Estimated by a model fitted to DFT

| Formula | Theory | Remark | Interfacial work of separation [J m-2] |
|---|---|---|---|
| Fm-3m Rh(110) on P63/mcm Zr5Al3C(10-10) | estimated r2SCAN+rVV10 | - | 5.11 |
| ZrRh3(111) on La4Ti3O12(01-12) | estimated r2SCAN+rVV10 | this method failed a lab check: work of separation | 1.96 |
| Fd-3m HfW2(100) on Fd-3m Bi2Ru2O7(100) | estimated r2SCAN+rVV10 | - | 5.45 |
| NbP(001) on Cu(110) | estimated r2SCAN+rVV10 | - | 3.8 |
| V3Si(100) on KO(010) | estimated r2SCAN+rVV10 | this method failed a lab check: work of separation | 3.49 |
| V2GaC(10-10) on cubic La(111) | estimated r2SCAN+rVV10 | - | 2.23 |
| P21/m ZrTe3(001) on P3121 GeO2(10-10) | estimated r2SCAN+rVV10 | this method failed a lab check: work of separation | 0.53 |
| LiCoO2(0001) on Ag2SO4(001) | estimated r2SCAN+rVV10 | - | 0.88 |
| Pt(100) on InGaAs2(001) [zincblende (100)] | estimated r2SCAN+rVV10 | this method failed a lab check: work of separation | 2.92 |
| YCu5(10-10) on Cd(0001) | estimated r2SCAN+rVV10 | - | 1.83 |
| NiAl(110) on As2Te3(100) | estimated r2SCAN+rVV10 | this method failed a lab check: work of separation | 0.69 |
| Cmcm ScGe(010) on Pm-3m YAg(100) | estimated r2SCAN+rVV10 | - | 2.22 |
| MgCl2(0001) on KLaTe2(0001) | estimated r2SCAN+rVV10 | - | 0.14 |
| ScTe(10-10) on LaH2(111) | estimated r2SCAN+rVV10 | - | 0.92 |
| ThP(100) on Ir(110) | estimated r2SCAN+rVV10 | - | 3.85 |
| ScAlO3(100) on Ba3W2O9(01-12) | estimated r2SCAN+rVV10 | - | 0.93 |
| Pd3Sn(100) on LiI(100) | estimated r2SCAN+rVV10 | this method failed a lab check: work of separation | 1.04 |
| Pm-3m Ti3AlC(100) on Pm-3m PrHg(110) | estimated r2SCAN+rVV10 | - | 2.15 |
| InGaP2(100) [zincblende (110)] on CaMg2Sb2(0001) | estimated r2SCAN+rVV10 | - | 0.89 |
| Sr2NI(0001) on Bi4O7(010) | estimated r2SCAN+rVV10 | - | 0.2 |
| ferroelectric orthorhombic ZrO2(100) on HoN(100) | estimated r2SCAN+rVV10 | - | 1.65 |
| AgCl(110) on BaMg2As2(0001) | estimated r2SCAN+rVV10 | - | 1.25 |
| Cu2CdSnS4(001) on AgScO2(0001) | estimated r2SCAN+rVV10 | - | 1.37 |
| Fd-3m C(110) on F-43m TmNiSb(110) | estimated r2SCAN+rVV10 | - | 3.12 |